Predictions of a model fitted to DFT for materials that may not exist (not first-principles results)

Crystal & Symmetry & System & Functional & Remark & Result \\
\hline
Ba3Sn3Sb2As3P10 & I-42d & (213) surface & ML-DFT (r2SCAN) & - & surface energy 0.5 J/m^2 \\
Tl(0001) on TiB(101) (FeB structure) & - & - & ML-r2SCAN+rVV10 & this method failed a lab check & interface separation energy 1.7 J/m^2 \\
amorphous Fe₇₂P₁₈Cr₁₀ & - & - & ML-DFT (r2SCAN) & a learned potential made the glass; the modulus is about 15% above a fully relaxed glass's & Young's modulus 144 GPa \\
Sn (100)/LaOCl (001) (matlockite structure) & - & - & ML-r2SCAN+rVV10 with HSE06 band edges & - & n-type Schottky barrier height 1.7 eV \\